Co₁₆Hf₆Sb₇ in Fm3̄m, #225 was studied in ML-r2SCAN+rVV10, where its B0 equals 169 GPa.
Within ML-r2SCAN meta-GGA, Ga₂CuY₃ in Pnma, #62 is found to have a B0 of 66 GPa.
Within ML-r2SCAN meta-GGA, GaAu₂Mg in Fm3̄m, #225 is found to have a B0 of 105 GPa.
Rh₁₀Pt₁₀V₆Mg₂₁ in P6̄m2, #187 was studied in ML-r2SCAN meta-GGA, where its B0 equals 125 GPa.
Within ML-r2SCAN meta-GGA, Sc₄ThS₆ in Cmcm, #63 is found to have a B0 of 95 GPa.
Al₄Nb₃Hf₂ in P2₁/c, #14 was studied in ML-r2SCAN meta-GGA, where its B0 equals 147 GPa.
In₂Sr₂Te₂S₃ in I4̄, #82 was studied in ML-r2SCAN meta-GGA, where its B0 equals 31 GPa.
Within ML-r2SCAN meta-GGA, Te8ScGe3Ru4O24 in P-1 is found to have a B0 of 51 GPa.
LaRhPdSbP in P4/nmm was studied in ML-r2SCAN meta-GGA, where its B0 equals 127 GPa.
Pb₂BaAs₂ in R3̄m, #166 was studied in ML-r2SCAN+rVV10, where its B0 equals 40 GPa.
Ba₂AlGeRu₂O₁₀ in P2/c, #13 was studied in ML-r2SCAN meta-GGA, where its B0 equals 120 GPa.
Within ML-r2SCAN meta-GGA, Pb₃Hg₃V₄O₁₆ in I4₁/acd, #142 is found to have a B0 of 69 GPa.